Predictions of a model fitted to DFT for materials that may not exist (not first-principles results):

Within ML-r²SCAN, Ti2MnAg2 (C2/m, No. 12) is found to have an estimated band gap of 0.00 eV.
InGaAs2 with an amorphous TaO1.52N0.65 overlayer was studied in ML-r2SCAN with hybrid band edges, after melting in r2SCAN (remark: this method failed a lab check), where its electron barrier equals 1.50 eV.